Machine-learning estimates, not calculations

surrogate HSE06 run on β-silicon nitride (space group P63/m, no. 176), Te–S complex (Te_{N}–S_{N}) (remark: shallow levels aren't counted) finished: (0/+2) level's depth below the conduction band minimum = 1.97 eV
ML-estimated HSE06 run on monoclinic hafnium dioxide, H–Te complex (H_{i}–Te_{O}) (remark: shallow levels aren't counted) finished: (+3/+5) level's depth below the conduction band minimum = 4.64 eV
ML-estimated HSE06 run on alpha-Al2O3 (space group R-3c), Mo on Al's site next to Sn on Al's site (remark: shallow levels aren't counted) finished: (+3/+4) level's depth below the conduction band minimum = 7.07 eV
estimated HSE06 run on 4H-silicon carbide, Si–Ge complex (Si_{C}–Ge_{C}) (remark: shallow levels aren't counted) finished: (+1/+2) level's depth below the conduction band minimum = 2.49 eV
surrogate HSE06 run on magnesia, C–B complex (C_{O}–B_{Mg}) (remark: shallow levels aren't counted) finished: (0/+1) level's depth below the conduction band minimum = 3.71 eV
ML-estimated HSE06 run on cubic yttrium(III) oxide, K–Al complex (K_{i}–Al_{Y}) (remark: shallow levels aren't counted) finished: (-1/0) level's depth below the conduction band minimum = 0.22 eV
ML-HSE06 run on HZO (space group Pc, no. 7), Be–W complex (Be_{i}–W_{Hf}), ordered arrangement of the alloy atoms (remark: shallow levels aren't counted) finished: (-2/-1) level's depth below the conduction band minimum = 0.85 eV
estimated HSE06 run on cubic scandium(III) oxide (space group Ia-3, no. 206), Ni–Mg complex (Ni_{i}–Mg_{Sc}) (remark: shallow levels aren't counted) finished: (0/+1) level's depth below the conduction band minimum = 3.09 eV
estimated HSE06 run on 2H-molybdenum(IV) sulfide (space group P63/mmc, no. 194), Sr–B complex (Sr_{Mo}–B_{Mo}) (remark: shallow levels aren't counted) finished: (-3/-2) level's depth below the conduction band minimum = 0.22 eV
ML-HSE06 run on cubic BAs (space group F-43m), Be on B's site next to Ca on B's site (remark: shallow levels aren't counted) finished: (0/+1) level's depth below the conduction band minimum = 1.72 eV
surrogate HSE06 run on wurtzite GaN (space group P63mc), Y on Ga's site next to interstitial Ga (remark: shallow levels aren't counted) finished: (+1/+3) level's depth below the conduction band minimum = 0.88 eV
ML-predicted HSE06 run on gallium(III) phosphide, F–Cd complex (F_{P}–Cd_{Ga}) (remark: shallow levels aren't counted) finished: (0/+1) level's depth below the conduction band minimum = 0.9 eV
estimated HSE06 run on 2H-WSe2 (space group P63/mmc), P on Se's site next to Ti on W's site (remark: shallow levels aren't counted) finished: (-3/-2) level's depth below the conduction band minimum = 0.12 eV
estimated HSE06 run on silicon, pair made of an interstitial vanadium atom and a substitutional Ag dopant (remark: shallow levels aren't counted) finished: (-1/0) level's depth below the conduction band minimum = 0.22 eV
estimated HSE06 run on diamond (carbon), Mg–F complex (Mg_{C}–F_{C}) (remark: shallow levels aren't counted) finished: (-1/0) level's depth below the conduction band minimum = 3.27 eV
ML-estimated HSE06 run on α-quartz SiO2 (space group P3221), Te on O's site next to Y on Si's site (remark: shallow levels aren't counted) finished: (+1/+2) level's depth below the conduction band minimum = 6.35 eV
estimated HSE06 run on zinc(II) selenide, N–Sb complex (N_{i}–Sb_{Zn}) (remark: shallow levels aren't counted) finished: (+1/+2) level's depth below the conduction band minimum = 2.41 eV
estimated HSE06 run on monoclinic zirconium oxide (space group P21/c, no. 14), P–F complex (P_{O}–F_{O}) (remark: shallow levels aren't counted) finished: (+6/+8) level's depth below the conduction band minimum = 4.05 eV
ML-HSE06 run on anatase (titania), Te–Ag complex (Te_{O}–Ag_{Ti}) (remark: shallow levels aren't counted) finished: (+1/+3) level's depth below the conduction band minimum = 1.77 eV
surrogate HSE06 run on cadmium telluride, vacancy–Te complex (V_{Te}–Te_{Cd}) (remark: shallow levels aren't counted) finished: (0/+2) level's depth below the conduction band minimum = 0.56 eV
surrogate HSE06 run on tetragonal SrTiO3 (space group I4/mcm), K on Ti's site next to Sb on Ti's site (remark: shallow levels aren't counted) finished: (-2/0) level's depth below the conduction band minimum = 1.96 eV
ML-predicted HSE06 run on CuAu-I ordered As2GaIn (space group P-4m2, no. 115), Ta–Nb complex (Ta_{In}–Nb_{In}), ordered arrangement of the alloy atoms (remark: shallow levels aren't counted) finished: (0/+1) level's depth below the conduction band minimum = 0.04 eV
estimated HSE06 run on aluminum nitride, vacancy–La complex (V_{Al}–La_{Al}) (remark: shallow levels aren't counted) finished: (-1/0) level's depth below the conduction band minimum = 3.61 eV
ML-predicted HSE06 run on IGZO (space group P2/m, no. 10), F–W complex (F_{i}–W_{Zn}), ordered arrangement of the alloy atoms (remark: shallow levels aren't counted) finished: (0/+1) level's depth below the conduction band minimum = 0.02 eV